crystal, symmetry, functional, energy offset of the next same-spin conduction band [eV]
monoclinic MoYCu₂O₆, No. 12, ML-r2SCAN+U, 0.20